Calculated results with some random noise added

Formula & System & Method & Result \\
\hline
monoclinic HfO2 & one Sn atom in place of a host Hf atom with the Sn-on-Hf substitution as its nearest neighbour & approximate HSE06 & binding energy (positive if they attract) (between neutral defects) 0.34 eV \\
silicon & B substituting for Si next to a Si_i interstitial & approximate HSE06 & neutral complex dissociation energy 1.9 eV \\